# Values estimated by a neural network (not first-principles results)

Ga6Si2GeO15 (space group I4mm)
functional: ML-r²SCAN
remark: without LO-TO splitting
highest phonon wavenumber at q = 0 (without LO–TO splitting): 1068 1/cm

MnWN2 (space group Pbcm)
functional: ML-r²SCAN
remark: without LO-TO splitting
highest phonon wavenumber at q = 0 (without LO–TO splitting): 728 1/cm

MgCuSrF6 (space group No. 163)
functional: ML-r²SCAN
remark: without LO-TO splitting
highest phonon wavenumber at q = 0 (without LO–TO splitting): 520 1/cm

Li4Mg2Nb3VGe2O18 (space group C2/m)
functional: ML-HSE
remark: without LO-TO splitting
highest phonon wavenumber at q = 0 (without LO–TO splitting): 920 1/cm

ZnFeAlO4 (space group Imma)
functional: ML-r²SCAN+U
remark: without LO-TO splitting
highest phonon wavenumber at q = 0 (without LO–TO splitting): 713 1/cm

La2AsF2 (space group No. 164)
functional: ML-r²SCAN
remark: without LO-TO splitting
highest phonon wavenumber at q = 0 (without LO–TO splitting): 262 1/cm

TaY3O7 (space group No. 230)
functional: ML-HSE
remark: without LO-TO splitting
highest phonon wavenumber at q = 0 (without LO–TO splitting): 870 1/cm

SiTeSe (space group No. 14)
functional: ML-r²SCAN+rVV10
remark: without LO-TO splitting
highest phonon wavenumber at q = 0 (without LO–TO splitting): 472 1/cm

BiLiTe2 (space group No. 166)
functional: ML-r²SCAN
remark: without LO-TO splitting
highest phonon wavenumber at q = 0 (without LO–TO splitting): 200 1/cm

LaPtSn (space group P-62m)
functional: ML-r²SCAN
remark: without LO-TO splitting
highest phonon wavenumber at q = 0 (without LO–TO splitting): 166 1/cm

FeSnF6·5H2O (space group C2)
functional: ML-r²SCAN+U+rVV10
remark: without LO-TO splitting
highest phonon wavenumber at q = 0 (without LO–TO splitting): 3464 1/cm

VNb9BaO7 (space group No. 6)
functional: ML-r²SCAN
remark: without LO-TO splitting
highest phonon wavenumber at q = 0 (without LO–TO splitting): 602 1/cm